LiY(CO3)2 [Imm2] by ML-DFT-r2SCAN -> total (electronic + ionic) dielectric constant 8.2
Ni2ScZnAl3Si2 [Imm2] by ML-DFT-r2SCAN -> shear modulus 75 GPa
MnFeSi5 [Imma], (103) surface by ML-DFT-r2SCAN -> E_surf 1.67 J/m2
YCu5 on AlGaAs2(110) by ML-r²SCAN with HSE06 band edges (remark: this method failed a lab check) -> electron barrier height 0.75 eV
SiRu14W [Cm] by ML-DFT-r2SCAN -> shear modulus 188 GPa
film of a-BeSiO3 on SiGe by ML-r²SCAN with hybrid band edges (remark: a learned potential made the glass; this method failed a lab check) -> conduction-edge offset (BeSiO3 relative to SiGe) 3.47 eV
W6Ni17Ge4In3 [I4/mmm], neutral vacancy on the nickel sublattice (V_Ni), in the nickel-rich limit by ML-DFT-r2SCAN -> ΔE_f 0.56 eV
Al0.5Ga0.5As0.875Sb0.125/Al0.4375Ga0.5625As on GaP(001) by ML-HSE06 + SOC (remark: this method failed a lab check) -> electron barrier from Al0.5Ga0.5As0.875Sb0.125 into Al0.4375Ga0.5625As 0.13 eV
LaNdSi6H6O12 [Cc] by ML-DFT-HSE06 -> optical dielectric constant 2.71
film of a-Y2O3 on GaP by ML-r²SCAN with hybrid band edges (remark: a learned potential made the glass; this method failed a lab check) -> conduction-edge offset (Y2O3 relative to GaP) 1.04 eV
crystalline MoCd on amorphous ZrO2 by ML-DFT-r2SCAN (remark: a learned potential made the glass) -> rigid work of separation 1.54 J/m2
Mn [P6_3/mmc], dilute solid solution of germanium by ML-DFT-r2SCAN -> solution enthalpy referenced to the pure solute element -0.55 eV